Estimates, from a fitted model

Columns: ML-estimated refractive index; ML-estimated heat of formation [eV/at.]; ML-estimated Debye temperature [K]; ML-estimated band gap energy [eV]
K2Cd2Se3O12: 1.65 -1.3 280 4.19
CdCl<sub>3</sub>H<sub>4</sub>NaO<sub>2</sub> (Pnma, No. 62): 1.60 -1.3 230 5.31
AgCl<sub>6</sub>Cs<sub>2</sub>Sm: 1.71 -2.2 170 4.74
ordered Zr<sub>0.6</sub>Hf<sub>0.4</sub>MnO<sub>3</sub>: 2.13 -3.1 480 3.31
Ca2ZnSb2: 3.59 -0.9 260 0.71
Co<sub>3</sub>H<sub>6</sub>O<sub>10</sub>PPr: 1.77 -1.8 470 3.29
Nd<sub>3</sub>Al<sub>5</sub>O<sub>12</sub> (neodymium aluminum oxide): 1.88 -3.6 630 5.88
ordered Hf<sub>0.5</sub>Zr<sub>0.5</sub>WO<sub>5</sub>: 1.87 -2.9 340 4.01
Zn<sub>2</sub>Cu<sub>0.75</sub>Ba<sub>0.25</sub>As<sub>2</sub>O<sub>8</sub> (P-1, No. 2): 1.81 -1.7 380 3.00
Br<sub>4</sub>K<sub>6</sub>O: 1.56 -1.8 190 3.62
F<sub>20</sub>KPSb<sub>2</sub>Sr<sub>4</sub>: 1.46 -3.3 270 6.13
H<sub>6</sub>INO<sub>5</sub>: 1.65 -0.43 230 3.91
AsIr<sub>2</sub>KO<sub>7</sub>: 2.04 -1.2 300 0.96
CaEr2O4: 1.94 -3.7 410 5.50
ZnLu<sub>2</sub>S<sub>4</sub> (zinc lutetium sulfide): 2.37 -1.9 270 2.75
EuO<sub>4</sub>Sb: 2.03 -2.6 410 3.71
Sc<sub>2</sub>SrO<sub>4</sub> (scandium strontium oxide): 2.00 -3.7 580 5.49
CeZr<sub>2</sub>F<sub>11</sub> (cerium zirconium fluoride): 1.45 -4.1 340 4.76
VAgZn<sub>4</sub>O<sub>7</sub> (vanadium silver zinc oxide): 2.10 -1.7 350 2.49
Mn<sub>6</sub>O<sub>20</sub>Si<sub>4</sub>Sr<sub>3</sub>Te (C2/m, No. 12): 1.78 -2.7 460 3.55
CsBeGaF<sub>6</sub> (cesium beryllium gallium fluoride): 1.40 -3.2 270 8.68
H<sub>2</sub>LiNd<sub>5</sub>O<sub>9</sub>: 2.03 -3.1 370 4.65
Br<sub>2</sub>H<sub>4</sub>MnO<sub>2</sub> (C2/m, No. 12): 1.72 -1.1 240 5.07
Ca<sub>2</sub>NiO<sub>7</sub>Si<sub>2</sub>: 1.67 -3.0 510 5.19